Machine-learning estimates, not calculations

Compound; Functional; Remark; Work of interfacial separation [J/m^2]
TaN(100) (Fm-3m) grown on TiRu(100) (Pm-3m); ML-r2SCAN+rVV10; -; 4.95
RhTe(10-10) (P63/mmc) grown on Sm2O2Se(01-11) (P-3m1); ML-r2SCAN+rVV10; this method failed a lab check: work of separation; 0.35
PdCoO2(0001) (R-3m) grown on Ta2O5(100) (C2/c); ML-r2SCAN+rVV10; this method failed a lab check: work of separation; 2.23
Pd7Se4(100) (P21212) grown on IrSi(011) (Pnma); ML-r2SCAN+rVV10; -; 2.46
Fm-3m Cs2TeBr6(100) on I-4 Cu2ZnSnS4(001); ML-r2SCAN+rVV10; -; 0.34
V5Si3(101) (I4/mcm) grown on HfH2(101) (I4/mmm); ML-r2SCAN+rVV10; -; 3.21
V3Si(110) (Pm-3n) grown on SrPd2(111) (Fd-3m); ML-r2SCAN+rVV10; -; 2.78
PdCu3(110) (Pm-3m) grown on Gd2Sn2O7(110) (Fd-3m); ML-r2SCAN+rVV10; this method failed a lab check: work of separation; 1.45
NbN(10-11) (P-6m2) grown on SrMg(111) (Pm-3m); ML-r2SCAN+rVV10; -; 2.03
Pm-3m PrB6(111) on Pnnm NiSb2(010); ML-r2SCAN+rVV10; -; 0.92
ScPt3(110) (Pm-3m) grown on SrGd2O4(001) (Pnma); ML-r2SCAN+rVV10; this method failed a lab check: work of separation; 1.72
Nb3Au(100) (Pm-3n) grown on ZrSi2(001) (Cmcm); ML-r2SCAN+rVV10; -; 3.33
FeAl6(111) (Cmcm) grown on FeNi(001) (P4/mmm); ML-r2SCAN+rVV10; -; 3.56
Pb(111) (Fm-3m) grown on CuAl2(101) (I4/mcm); ML-r2SCAN+rVV10; -; 1.4
Pm-3m Pd3Sn(110) on Pm-3n Mo3Si(110); ML-r2SCAN+rVV10; -; 4.55
NbGe2(0001) (P6222) grown on Cu2HgSiTe4(110) (I-42m); ML-r2SCAN+rVV10; this method failed a lab check: work of separation; 1.23
Ni2In3(0001) (P-3m1) grown on TiAl(101) (P4/mmm); ML-r2SCAN+rVV10; -; 2.4
Cu(111) (Fm-3m) grown on ScPO4(100) (I41/amd); ML-r2SCAN+rVV10; this method failed a lab check: work of separation; 0.64
BAs(100) (F-43m) grown on CaIr2P2(10-10) (P3221); ML-r2SCAN+rVV10; -; 2.13
Pnma PdSi(101) on Pm-3m Po(100); ML-r2SCAN+rVV10; -; 1.16
K(110) (Im-3m) grown on CdP2(110) (Pna21); ML-r2SCAN+rVV10; this method failed a lab check: work of separation; 0.9
I-42d CuInTe2(001) on Pa-3 MgSe2(110); ML-r2SCAN+rVV10; -; 0.84
SrCaSi(001) (Pnma) grown on Mg2PN3(100) (Cmc21); ML-r2SCAN+rVV10; -; 0.96
I4/m CsAgO(110) on I-42d CuBSe2(101); ML-r2SCAN+rVV10; -; 0.68